Wherever a method is named below, the value is a machine-learned estimate of what it would give, not a calculation or measurement. Some random noise has been added.

Estimated dopant segregation energy for an interface between V3Si (A15) and Si(110) containing a substitutional Al atom (remark: an idealized interface) (ML-predicted r2SCAN): about -1.51 eV.
Based on ML-predicted r2SCAN, the minimum segregation energy (interface minus semiconductor interior, at the most favourable site) for an interface between Ca5Ge3 (relaxed from COD 1525750) and SiGe(001) containing the Ru_i defect (remark: an idealized interface) is estimated at -0.79 eV.
For the Na_i defect at the interface of Si(110) with an overlayer of V3Si (remark: an idealized interface), the ML-predicted r2SCAN dopant segregation energy is -1.5 eV.
ML-predicted r2SCAN puts the energy of segregation (dopant at the optimal interface site minus dopant in the semiconductor) for substitutional C on the Si site at the PtGe2/Si(001) interface (remark: an idealized interface) at about -0.99 eV.
Note on Sb substituting for Ge at the interface of In on Ge(110) (remark: an idealized interface): segregation energy per dopant atom with ML-predicted r2SCAN is -1.1 eV.
